CrSi₃/a-HfO₂ by ML-r2SCAN (remark: a learned potential made the glass; this method failed a lab check) → effective work function 3.84 eV
Mo3Zn on amorphous ZrO2 with 2 O/nm² between them by ML-r2SCAN (remark: a learned potential made the glass; this method failed a lab check) → effective work function 4.15 eV
largely disordered Au3Al on amorphous ZrO2 by ML-r2SCAN (remark: a learned potential made the glass; this method failed a lab check) → effective work function 4.18 eV
Ir3Y on amorphous Al2O3 with 7 O/nm² between them by ML-r2SCAN (remark: a learned potential made the glass; this method failed a lab check) → effective work function 4.72 eV